Estimates, from a fitted model

# ML-estimated bandgap [eV]; ML-estimated volume per atom [Å³]; ML-estimated total thermal conductivity [W m⁻¹ K⁻¹]
CsGd3Te5 | 1.3 37.2 0.82
Rb₂Re₂Te₅ | 0.41 33.9 0.75
Tl₃CO₃ | 2.4 19.56 0.89
Pb₀.₈₅Sr₀.₁₅F₂ | 5.6 16.82 0.81
ZnBi₂S₄ (#130) | 1.3 24.5 0.87
Al₀.₂₁AgGa₀.₇₉O₂ (#33) | 2.3 13.28 1.39
Ba₀.₂₅Cd₀.₇₅LaAlS₄ | 3.1 23.4 0.97
Zn₀.₉₉Ba₀.₀₁O | 3.2 12.17 26.7